Machine-learning estimates, not calculations

When the cubic Nb₃Pt(111)/cubic zinc sulfide (111)A interface is calculated with estimated r²SCAN+rVV10 (remark: this method failed a lab check: work of separation), the work of separation is 2.77 J/m².
We ran estimated r²SCAN+rVV10 on the cubic cobalt disilicide (111)/MoSi2-type TaNi₂(001) interface and found that its work of separation is 4.64 J/m².